Provenance: each value below was estimated by a machine-learned model emulating the named method, and none was calculated or measured. Some random noise has been added.

The estimated r2SCAN meta-GGA result for the work of separation after relaxation of an interface holding 4.5e14 nitrogen atoms per square centimetre between In (101) and anti-anatase-type Mo2N (100) (remark: not checked against measurements) is 0.76 J/m^2.
For reference, the estimated r2SCAN meta-GGA relaxed work of adhesion for RuAl (110)/rhombohedral oxyfluoride-type YOF (0001) with 8.1 magnesium atoms per square nanometre between film and substrate (remark: not checked against measurements) is 0.6 J/m^2.
For the interface between Cr (110) and TiSi-terminated Mn5Si3-type Ti5Si3 (10-11) containing chlorine at an areal density of 13.1 nm^-2 (remark: this method has passed no lab check, and failed one on pairs that react), we find the estimated r2SCAN+rVV10 work of separation to be about 1.7 J/m^2.
The estimated r2SCAN meta-GGA value of the work of adhesion (energy per area to part the interface into relaxed surfaces, leaving the impurity where the energy is lower) for a film of W (110) on rhombohedral trifluoride-type AlF3 (01-12) with 9.7e14 fluorine atoms per square centimetre at the interface (remark: not checked against measurements) is 0.6 J/m^2.
The entry for a layer of Fe (110) on a substrate of delafossite-type PdCoO2 (01-12) with chlorine at 13.9 atoms per nm² sandwiched between them (remark: not checked against measurements) records the estimated r2SCAN meta-GGA relaxed separation work (lower of the values for leaving the impurity on the film or on the substrate) as 0.7 J/m^2.
The estimated r2SCAN meta-GGA data give the relaxed work of adhesion for rutile-type RuO2 (110) covered first with 11.5 atoms/nm² of sulfur and then with Ni (001) (remark: not checked against measurements) as about 0.3 J/m^2.
Estimated relaxed adhesion energy (work per area to split the interface, minimized over which surface keeps the impurity) for an overlayer of Cu (111) on rock salt-type ZrC (001) with chlorine at 0.42 monolayer coverage at the buried interface (remark: not checked against measurements) (estimated r2SCAN meta-GGA): 0.6 J/m^2.
The work of separation (relaxed separated slabs minus the joined interface, per unit area, with the impurity on its preferred side) obtained with estimated r2SCAN+rVV10 for Ag (001) deposited over 2.8 atoms of carbon per square nanometre on Fe2P-type Pd2Si (11-21) (remark: this method has passed no lab check, and failed one on pairs that react) is 2.0 J/m^2.
In this work, the interfacial work of separation for Ni (001)/HfO2 (101) (tetragonal zirconia type) with 0.80 ML of carbon between film and substrate (remark: this method failed a lab check: a work of adhesion's change between two substrates) at the estimated r2SCAN+rVV10 level is 0.6 J/m^2.
The entry for Cu (001) deposited over 0.58 ML of phosphorus on rhombohedral oxyfluoride-type YOF (0001) (remark: this method failed a lab check: a work of adhesion's change between two substrates) records the estimated r2SCAN+rVV10 relaxed work of separation (cost per unit area of detaching the film, with the impurity on the more favourable face) as 0.6 J/m^2.
We consider Zn (0001) bonded to scheelite-type SrMoO4 (001) with magnesium at 0.33 monolayer coverage in between (remark: this method failed a lab check: a work of adhesion's change between two substrates), for which the estimated r2SCAN+rVV10 impurity-modified work of separation is 1.2 J/m^2.
With the estimated r2SCAN+rVV10 functional, the relaxed work of separation (impurity left on the energetically preferred surface) for a film of Pd (001) on ZrO2 (110) (polar orthorhombic hafnia type) with 2.7 atoms/nm² of zirconium at the interface (remark: this method failed a lab check: a work of adhesion's change between two substrates) works out to 2.0 J/m^2.
Applied to the Mo (110)/rock salt-type ZrC (110) stack with carbon at an areal density of 3.2 nm^-2 between the layers (remark: this method has passed no lab check, and failed one on pairs that react), estimated r2SCAN+rVV10 gives the relaxed adhesion energy (work per area to split the interface, minimized over which surface keeps the impurity) as 3.6 J/m^2.
This section concerns the interface between Pd (001) and HfO2 (210) (polar orthorhombic hafnia type) containing sulfur at an areal density of 7.0 nm^-2 (remark: not checked against measurements), whose relaxed adhesion energy (work per area to split the interface, minimized over which surface keeps the impurity) in estimated r2SCAN meta-GGA is 0.1 J/m^2.
Turning to the Sc (0001)/spinel-type MgAl2O4 (001) interface after the addition of an amount of hydrogen equivalent to 0.80 ML (remark: this method failed a lab check: a work of adhesion's change between two substrates), the estimated r2SCAN+rVV10 interfacial work of separation amounts to 1.1 J/m^2.
The estimated r2SCAN+rVV10 relaxed film-substrate work of separation for Mg (0001) on rhombohedral oxyfluoride-type YOF (0001) with sulfur at 11.5 atoms per nm² between them (remark: this method failed a lab check: a work of adhesion's change between two substrates) is about 0.46 J/m^2.
